Neural-network predictions for real and hypothetical materials (not simulated directly):

We ran ML-DFT-r2SCAN on Hf4NbNi (space group P4/mmm) and found that its Poisson ratio is 0.345.

We ran ML-DFT-r2SCAN on Sc3Ti3Bi3HC2 (space group R3m) and found that its Poisson ratio is 0.286.

When La3(BO3)S3 (space group P-1) is calculated with ML-DFT-r2SCAN, the Poisson ratio is 0.298.

We ran ML-r2SCAN+rVV10 on RbDyZnTe3 (space group Cmcm) and found that its Poisson ratio is 0.249.

When Ba3Sb4As (space group P6/mmm) is calculated with ML-r2SCAN+rVV10, the Poisson ratio is 0.346.

We ran ML-DFT-r2SCAN on Ti2GeSi3 (space group Pmmn) and found that its Poisson ratio is 0.188.

We ran ML-DFT-r2SCAN on Zr3CuCo2Al3 (space group P3m1) and found that its Poisson ratio is 0.254.

We ran ML-r2SCAN+U on SrLa6Ni3Pb4O21 (space group P3m1) and found that its Poisson ratio is 0.313.

We ran ML-DFT-r2SCAN on Mg4HgSiB4 (space group P4/mbm) and found that its Poisson ratio is 0.230.

We ran ML-DFT-r2SCAN on Ti3Sn3Te2Rh4 (space group C2/m) and found that its Poisson ratio is 0.326.

When Be2Zn14Ga6NiAg4 (space group Pnma) is calculated with ML-DFT-r2SCAN, the Poisson ratio is 0.311.

We ran ML-DFT-r2SCAN on Ba8CuBiS3O21 (space group Amm2) and found that its Poisson ratio is 0.315.

When Zr4InMo2Te (space group Immm) is calculated with ML-DFT-r2SCAN, the Poisson ratio is 0.327.

We ran ML-DFT-r2SCAN on Cu2CdSiTe3S (space group Cm) and found that its Poisson ratio is 0.319.

When β-cobalt tetraborate is calculated with ML-r2SCAN+U, the Poisson ratio is 0.249.

When BaLaMgTaO6 (space group P1) is calculated with ML-r2SCAN+U, the Poisson ratio is 0.273.